Provenance: each value below was estimated by a machine-learned model emulating the named method, and none was calculated or measured. Some random noise has been added.

Question: For In (101) bonded to C-terminated W$_2$C (110) with phosphorus at a coverage of 2/3 ML in between (remark: this method has passed no lab check, and failed one on pairs that react), what is the relaxed work of adhesion in surrogate r²SCAN+rVV10? Answer: 1.6 J m-2.
The full dissociation energy (cost of separating the cluster into a vacancy and individual dopants, all neutral) obtained with surrogate HSE06 for a monovacancy with three Zn and one Be substituted in its first shell in Si is about 6.5 eV.
For the E_bind (> 0 is attractive) for neutral pair from neutral constituents of C on Ga's site next to W on Ga's site in β-Ga2O3 (C2/m), surrogate HSE06 yields -0.5 eV.
If surrogate r²SCAN is used for Tl (0001) in contact with TaSi$_2$ (10$\bar{1}$1) across an interface containing an amount of titanium equivalent to 1.43 ML (remark: not checked against measurements), the resulting relaxed work of adhesion is about 2.0 J m-2.
For the Li (110)-on-Ta$_2$C (0001) interface carrying chlorine at a coverage of 1/3 ML (remark: not checked against measurements), the surrogate r²SCAN relaxed separation work is 1.5 J m-2.
For the segregation energy (minimum dopant energy over interface sites minus its energy within the semiconductor) of the tungsten interstitial located at the Ge (110)/TaGe$_2$ boundary (remark: an idealized interface), surrogate r²SCAN yields -3.4 eV.
Surrogate HSE06 pair dissociation energy (energy needed to split the neutral pair into isolated neutral defects) for monolayer WSe$_2$ with an added aluminum atom on top of the layer sitting right next to the ruthenium-on-W substitution: 2.09 eV.
The trapping energy (energy released when the neutral cluster binds one more neutral interstitial) for Ge (germanium) containing molybdenum at an interstitial site attached to a vacancy with one As on neighbouring lattice sites, according to surrogate HSE06, is 3.0 eV.
For magnesium substituting for Si at the boundary between Si (111) and a film of CoSi (FeSi type) (remark: an idealized interface), the surrogate r²SCAN segregation energy (energy change on moving the dopant from inside the semiconductor to its most stable interface site) is -3.54 eV.
